Estimates, from a fitted model

Columns: ML-estimated Vickers hardness H_V [gigapascals]; ML-estimated room-temperature thermal conductivity [W/(m K)]
LiAgGdTaO5 | 5.8 1.38
YCu6.65O5.35 | 3.4 1.73
Pt0.14Rh0.86 (Fm-3m, cubic) | 1.0 119
Mn2GeIr | 6.5 6.3
OGe0.5Si0.5C | 9 10.4
CrIn2 | 1.9 12.9
B3Mo5 | 22 40.5
Hf2Sm2O7 | 13 1.96
Ti1.08Nb0.81Al0.09Mn4.02 | 11 7.9
MgAl | 1.1 124
Mn0.2Ir0.8 | 4.0 45.0
Co3GdO6 | 11 4.62
Pd0.83Pt0.17 | 0.76 59
Ge3Os | 6.7 7.5
Nb1.3Mn1.7 (P63/mmc, hexagonal) | 9 7.2
GdMn2Sb2 | 2.6 3.16
Ta0.8Zr0.2C0.93 | 20 38.1
Zr5MoC6 | 26 17.7
Pt3Si | 4.6 5.4
Ta0.8Re0.2 | 4.7 41.4
CaEr2O4 | 7.2 2.25
ErTi4Cr | 3.4 4.54
GdAl0.73Sn1.27 | 2.9 12.5
Al4.25Co25.75Cu9.6Fe20.4Ni40 | 2.2 68
BaTb4Hf4O15 | 12 1.71
Ru0.83Al0.17 | 4.5 32.0
Sr0.4Lu0.6 | 0.9 11.6
R3 BaGeAl2Se6 | 4.1 0.69
Co5SiB2 | 12 16.0